| formula | space group | method | remark | result |
|---|---|---|---|---|
| P6/mmm ScB2(10-11) on P63mc BeO(10-10) | - | ML-r2SCAN+rVV10 with HSE06 band edges | this method failed a lab check | electron barrier 4.63 eV |
| amorphous SiO2-Na2O-P2O5-Al2O3 (molar ratio 81.7:7.1:5.9:5.3) | - | ML-DFT (r2SCAN) | a learned potential made the glass | static dielectric constant 4.58 |
| silver phosphate | #11 | ML-hybrid DFT (HSE06) | - | formation energy -1.16 eV per atom |
| ML WSSe (S side down) contacted by Cu(111) | - | ML-r2SCAN+rVV10 with HSE06 band edges | this method failed a lab check | electron barrier 0.43 eV |